Crystal & Symmetry & System & Theory & Remark & Result \\
\hline
tetragonal Cu2HgSiTe4(103)/cubic ZnS(111)A junction & - & - & ML-r²SCAN+rVV10 & this method failed a lab check & interface separation energy 0.8 J/m2 \\
HfCd8Ag16Ge7O32 & P-6m2 & - & ML-DFT (PBEsol) & - & modulus of elasticity in shear 23 GPa \\
trigonal Mg3SrTe4 & #156 & Sr diffusing interstitially, ion charge: 1, path: the easiest & ML-r²SCAN on a learned potential's paths & - & migration energy 0.7 eV \\
a-Sb12As8Te80 & - & - & ML-r²SCAN+D3 & a learned potential made the glass & formation energy per atom (ΔE_f) 0.1 eV per atom \\
orthorhombic Cs2Pd3Te4 & #69 & - & ML-r²SCAN+rVV10 & - & average electron effective mass 0.7 m0 \\
TiN(001) bonded to SrMoO4(001) & - & - & ML-r²SCAN+rVV10 & this method failed a lab check & work of interfacial separation per unit area 0.9 J/m2 \\
Bi(0001) bonded to CaTiO3(100) & - & - & ML-r²SCAN+rVV10 with HSE06 band edges & - & Φ_Bn 0.5 eV \\
orthorhombic yttrium gallium garnet & #36 & - & ML-r²SCAN+U & - & predicted energy band gap 3.9 eV \\